Neural-network predictions for real and hypothetical materials

At the ML-r2SCAN level, Ag2In2Se3S in C2 shows a piezoelectric stress coefficient e33 maximized over crystal orientation of 0.35 C/m2.
According to ML-r2SCAN, ScZr2 in P4/mnc has a product of bulk resistivity and mean free path (ρ0λ) along the optimal axis of 11.7 ×10⁻¹⁶ Ω m².